tetragonal Ag4ZrO4 in I-42m, no. 121 was studied in ML-r2SCAN meta-GGA, where its largest squared thickness coupling factor equals 0.33 %.
orthorhombic Ba3Ca2Sn2BiN6 in I2_12_12_1, no. 24 was studied in ML-r2SCAN meta-GGA, where its largest squared thickness coupling factor equals 0.34 %.